Machine-learning estimates, not calculations

Compound & Theory & Work of separation W$_{sep}$ [J m⁻²] \\
\hline
P63/mmc C(0001) on P-3m1 PdTe2(0001) & ML-r2SCAN+rVV10 & 0.3 \\
β-W (100)/Zr (10$\bar{1}$0) & ML-r2SCAN+rVV10 & 5.2 \\